Surrogate-model predictions

We ran ML-r²SCAN+rVV10 on C2/m Ta2Te3(20-1) on P-3m1 ZrTe2(0001) and found that its work of separation is 0.27 J/m². When the cubic MgPd(100)/cubic calcium oxide (100) interface is calculated with ML-r²SCAN+rVV10 (remark: this method failed a lab check: work of separation), the work of separation is 0.92 J/m². When the anti-ThCr2Si2-type Gd2BiO2(101)/fergusonite neodymium niobate (010) interface is calculated with ML-r²SCAN+rVV10 (remark: this method failed a lab check: work of separation), the work of separation is 1.3 J/m². We ran ML-r²SCAN+rVV10 on the tetragonal dicobalt boride (101)/orthorhombic dicalcium stannide (100) interface (remark: this method failed a lab check: work of separation) and found that its work of separation is 1.91 J/m². When the tetragonal Zr2Ni(211)/hexagonal NbAu2(10-10) interface is calculated with ML-r²SCAN+rVV10, the work of separation is 4.43 J/m². We ran ML-r²SCAN+rVV10 on the tetragonal tin dioxide (110)/cubic lead titanate (110) interface and found that its work of separation is 1.4 J/m². When the α-Pa(110)/orthorhombic germanium monosulfide (100) interface is calculated with ML-r²SCAN+rVV10 (remark: this method failed a lab check: work of separation), the work of separation is 2.29 J/m². We ran ML-r²SCAN+rVV10 on Fm-3m DyH2(110) on P63/mmc Ru2B3(10-10) and found that its work of separation is 2.35 J/m².